Surrogate-model predictions

Task: estimate the estimated r2SCAN+rVV10 result for a Cr3C2 (001) (Pnma)/LaZn (110) (Pm-3m) stack.
Answer: separation work 3.17 J m⁻²

Q: What does estimated r2SCAN+rVV10 give for a BeO (10-10) (P63mc)/Na3OCl (110) (Pm-3m) stack?
A: The separation work is 0.8 J m⁻².

Q: What does estimated r2SCAN+rVV10 give for a Co2FeSi (111) (Fm-3m)/W (111) (Pm-3n) stack?
A: The separation work is 6.27 J m⁻².

Q: What does estimated r2SCAN+rVV10 give for Ibam Ti6Ge5(010) on P-3m1 HfS2(0001) (remark: this method failed a lab check: work of separation)?
A: The separation work is 0.75 J m⁻².

Task: estimate the estimated r2SCAN+rVV10 result for a CaF2 (110) (Fm-3m)/GdGaO3 (100) (Pnma) stack.
Answer: separation work 1.62 J m⁻²

Task: estimate the estimated r2SCAN+rVV10 result for a PrPt2 (111) (Fd-3m)/YSi (111) (Cmcm) stack.
Answer: separation work 2.6 J m⁻²

Task: estimate the estimated r2SCAN+rVV10 result for Al3Sc(111) on LaScO3(001) (orthorhombic perovskite structure) (remark: this method failed a lab check: a work of adhesion's change between two substrates).
Answer: ideal work of separation (W_sep) 1.37 J m⁻²

Task: estimate the estimated r2SCAN+rVV10 result for AgMg(110) on Ti-ended Ti2SC(0001) (211 MAX structure) (remark: this method has passed no lab check, and failed one on pairs that react).
Answer: ideal work of separation (W_sep) 2.85 J m⁻²

Q: What does estimated r2SCAN+rVV10 give for an YP (100) (Fm-3m)/NbIr (101) (P4/mmm) stack?
A: The separation work is 2.42 J m⁻².

Q: What does estimated r2SCAN+rVV10 give for a HgIn (01-12) (R-3m)/LiPb (11-20) (R-3m) stack?
A: The separation work is 0.93 J m⁻².

Q: What does estimated r2SCAN+rVV10 give for a LiI (110) (Fm-3m)/NaHF2 (01-12) (R-3m) stack?
A: The separation work is 0.36 J m⁻².

Task: estimate the estimated r2SCAN+rVV10 result for P63/mmc ZrNi3(10-10) on P42/mnm CrO2(101).
Answer: separation work 3.5 J m⁻²

Task: estimate the estimated r2SCAN+rVV10 result for a ZrSe3 (001) (P21/m)/Ga2AsP (112) (P-4m2) [zincblende (110)] stack.
Answer: separation work 0.36 J m⁻²

Q: What does estimated r2SCAN+rVV10 give for a CuAu3 (100) (Pm-3m)/Ga2Te5 (101) (I4/m) stack (remark: this method failed a lab check: work of separation)?
A: The separation work is 1.37 J m⁻².

Q: What does estimated r2SCAN+rVV10 give for a Nb3Au (110) (Pm-3n)/Si2N2O (110) (Cmc21) stack (remark: this method failed a lab check: work of separation)?
A: The separation work is 2.97 J m⁻².

Q: What does estimated r2SCAN+rVV10 give for AgMg(110) on MoB(110) (α-MoB structure) (remark: this method has passed no lab check, and failed one on pairs that react)?
A: The ideal work of separation (W_sep) is 2.48 J m⁻².